In2LiTe4 [Cmce] / ML-r2SCAN / bulk modulus B: 20 GPa
Ce(111) on BaSO4(001) (baryte structure) / ML-r2SCAN+rVV10 (remark: this method failed a lab check) / separation work: 0.7 J/m2
NbO₅As [Pnma, no. 62] / ML-r2SCAN / elastic shear modulus: 49 GPa
amorphous Lu₂Si₂O₇ in contact with 4H-SiC / ML-r2SCAN with hybrid band edges (remark: a learned potential made the glass; this method failed a lab check) / conduction-band offset (Lu₂Si₂O₇ minus 4H-SiC): 1.5 eV